PdGa on AlN(10-10) by ML-r2SCAN with HSE06 band edges (remark: this method failed a lab check) => electron barrier 2.95 eV
amorphous Se25Al17Ga11S47 by ML-r2SCAN+D3 (remark: a learned potential made the glass) => formation energy -0.59 eV/atom
barium stannate/Sr$_{0.5}$Pb$_{0.5}$Zr$_{0.5}$Hf$_{0.5}$O$_3$ heterostructure on a (001) KTa$_{0.25}$Sb$_{0.75}$O$_3$ substrate by an ML model of a dielectric-dependent hybrid + SOC (remark: this method failed a lab check) => electron barrier from the first layer into the second 1.97 eV
TaV$_3$Cr$_{12}$W$_8$ (No. 65) by ML-r2SCAN, from the Fermi surface => mean plasma frequency 4.91 eV
Cu$_6$Al$_7$O$_{16}$ (No. 220) by ML-r²SCAN => estimated band gap 0.00 eV
Ba$_2$YAlSe$_5$ (No. 36) by ML-r2SCAN and r2SCAN+rVV10 => electronic permittivity 5.52
melt-quenched amorphous SiAlYON (19.9 at.% Si, 13.5 at.% Al, 6.4 at.% Y, 41.6 at.% O and 18.7 at.% N) by ML-r2SCAN+rVV10 (remark: a learned potential made the glass) => formation energy -2.56 eV/atom
LuGaO$_3$ (No. 185), temperature: 300 by ML-r²SCAN => mean lattice thermal conductivity with one isotope of each element at 300 K by the Boltzmann equation in r2SCAN 14.9 W/(m K)
aluminum antimonide/Hg$_{0.625}$Cd$_{0.375}$S$_{0.8125}$Te$_{0.1875}$ heterostructure on a (001) ZnTe substrate by ML-HSE06 + SOC (remark: this method failed a lab check) => electron barrier from the first layer into the second -1.53 eV
CuPtSe3 (C2/m) by ML-HSE => estimated band gap 0.00 eV
monolayer ZrS3 on TaSe2 by ML-r2SCAN+rVV10 with HSE06 band edges (remark: this method failed a lab check) => electron barrier 0.93 eV
CeAl2O4I (P2/c) by ML-r2SCAN+U => bulk modulus 80 GPa
Ac$_5$CdCI (No. 107) by ML-r²SCAN => estimated band gap 0.00 eV
film of CdAg on amorphous hafnium oxide by ML-r²SCAN (remark: a learned potential made the glass; this method failed a lab check) => effective work function 3.89 eV
Mn$_7$InAg$_2$Sb$_7$Se$_{31}$ (No. 166) by ML-r2SCAN+rVV10 => shear modulus 16.0 GPa
amorphous K30Se49S21 by ML-r2SCAN+rVV10 (remark: a learned potential made the glass) => formation energy -0.45 eV/atom
antimony(0001)–ML molybdenum ditelluride interface by ML-r2SCAN+rVV10 => unrelaxed work of separation 0.27 J/m²
Cd$_3$TeSe$_2$ (No. 61), at 300 K by ML-r2SCAN+rVV10 => isotopically pure lattice thermal conductivity 1.62 W/(m K)
NaVMoO$_6$ (No. 1) by ML-r2SCANh => electronic permittivity 4.16
rhodium(111)–ML gallium telluride interface by ML-r2SCAN+rVV10 => unrelaxed work of separation 1.46 J/m²
K$_3$BSb$_2$ (No. 2), $\mathrm{K_{i}}$ by ML-HSE (remark: further charges may be stable) => transition level above valence band (+1/0) 1.66 eV
CaTiO3 (Pnma), O migration by the vacancy mechanism, charge: -2, path: the easiest by ML-r2SCAN on a learned potential's paths => migration barrier 0.58 eV
HfCrIn$_5$ (No. 123) by ML-r²SCAN (remark: without LO-TO splitting) => highest zone-center phonon frequency 196 cm⁻¹
HfRu in contact with SiGe(001) by ML-r²SCAN => interface energy 1.05 J/m²
MoRh$_3$Al$_2$ (No. 123), $\mathrm{V_{Mo}}$ (q = 0), Mo-rich by ML-r²SCAN => formation energy 1.89 eV
NpB$_6$ (No. 221), (111)-oriented surface by ML-r²SCAN => work function 4.14 eV
Li$_2$CaGeO$_4$ (No. 121), $\mathrm{F_{O}}$ by ML-DD-RSH-CAM (remark: further charges may be stable) => transition level above valence band (0/-1) 6.30 eV
Mg$_2$Nb$_3$O$_8$ (No. 12) by ML-PBEsol+U => electronic permittivity 5.96
silver(111)–ML zirconium nitride chloride interface by ML-r2SCAN+rVV10 with HSE06 band edges (remark: this method failed a lab check) => electron barrier 0.12 eV
Li$_2$Sc$_{12}$W$_3$O$_{28}$ (No. 4) by ML-r²SCAN => hole mass 10.1 m_e
AuSiSe$_4$ (No. 2) by ML-r²SCAN => formation energy -0.23 eV per atom
In$_2$SiSe (No. 122), (102)-oriented surface by ML-r²SCAN => surface energy 0.58 J/m²